Rough figures, taken from calculations and perturbed at random.

Applied to the nitrogen-sulfur pair (N(O)–S(O)) in baddeleyite-type HfO2 (remark: the host may rearrange around N_O–S_O(+3); a level of N_O–S_O may be missing), approximate r²SCAN gives the metastable transition level above valence band (+4/+3) as 1.2 eV.
System: vanadium in W at 850 K; functional: approximate r²SCAN; segregation energy at the deepest site: about 0.1 eV.
Density functional theory with approximate r²SCAN puts the shift of the band offsets (In0.25Ga0.75N less GaN) for substitutional Sc on the Ga or In site at the In0.25Ga0.75N/GaN(0001) heterointerface (2.85×10¹⁴/cm²) (remark: a nearly equal site gives another shift) at 0.13 eV.
Property: lowest energy found relative to the nearest pair (charge +1, 4.44 Å apart); system: the fluorine-oxygen pair (F(S)–O(S)) in 2H-MoS2 (P63/mmc, No. 194); approximate r²SCAN value: 0.72 eV.
For In-doped a-Ti0.50Si0.50/Si contact sample 4 (dopant on Si site 4, layer 2, coordination: 1 Ti + 4 Si), approximate r2SCAN (VASP, relaxed, spin orbit: False) gives the shift of the electron barrier as about 0.22 eV.
For Mg migration by the vacancy mechanism in Rh (Fm-3m, fcc, on Rh's site, paired with a vacancy of Rh), the activation energy of diffusion at the approximate r²SCAN level of theory is about 3.54 eV.
Using approximate r²SCAN, we find that the transition level above valence band (+2/+1) for the nitrogen-copper pair (N(O)–Cu(i)) in quartz (SiO2) (P3221, No. 154) is about -0.18 eV.
Entry for silicon hopping between interstitial positions in α-quartz GeO2 (P3121, No. 152, +4 charge state) (remark: The lowest form's or the saddle's largest moves, in the smaller cell and then in HSE06, add up to over 0.8 Å, so HSE06's value is less sure): approximate r²SCAN upper bound on the migration barrier (in all three dimensions) = 2.14 eV.
The table lists the approximate HSE binding energy (positive if they attract) (between neutral defects) for the yttrium-fluorine pair (Y(Zr)–F(i)) in monoclinic ZrO2 (P21/c, No. 14) (remark: Y_Zr–F_i(0) can rearrange into a lower defect; the host may rearrange around Y_Zr–F_i(0); Y_Zr–F_i can rearrange into a lower defect; the host may rearrange around F_i(0); F_i can rearrange into a lower defect) as about 2.22 eV.
For reference, the approximate PBE0 transition level above valence band (-2/-3) for Ge on Al's site next to Ti on Al's site in alpha-Al2O3 (R-3c) (remark: some electrons of Ge_Al–Ti_Al(-3) may be the host's own) is about 8.5 eV.
Estimated top of the highest hop in which the guest moves for Va(Ti)-mediated Al(Ti) diffusion in hcp Ti (P63/mmc, No. 194) (approximate r²SCAN): about 0.50 eV.
The approximate PBE0 data give the binding energy (positive if they attract) (Al_Ga(0) + v_O(+2) → Al_Ga–v_O(+2)) for the aluminum-vacancy pair (Al(Ga)–Va(O)) in ZnGaInO4 (P2/m, No. 10, atomically ordered alloy) as 0.65 eV.
Within approximate HSE, the binding energy (positive if they attract) (between neutral defects) for the aluminum-aluminum pair (Al(Sc)–Al(Sc)) in cubic Sc2O3 (Ia-3, No. 206) comes to about 0.20 eV.
The short answer is that the approximate HSE segregation energy (from the interior of GaAs) for substitutional Sc on the Ga or In site at the In0.25Ga0.75As/GaAs(001) heterointerface (1.56×10¹⁴/cm²) is about -0.3 eV.
[approximate HSE] The conduction band offset (Si0.5Ge0.5 less Si) for the interface of Si0.5Ge0.5 on Si(110) (remark: the alloy is an ordered stand-in) is -0.12 eV.
